Output of a DFT surrogate for known or invented materials:

Compound & Functional & Remark & Electron tunneling barrier [eV] \\
\hline
4H-SiC channel with a P0.8Ta0.2O2.5 dielectric & ML-r2SCAN with hybrid band edges & a learned potential made the glass; this method failed a lab check & 3.3 \\
GaN channel with an Y0.9P0.1O1.6 dielectric & ML-r2SCAN with hybrid band edges & a learned potential made the glass; this method failed a lab check & 1.8 \\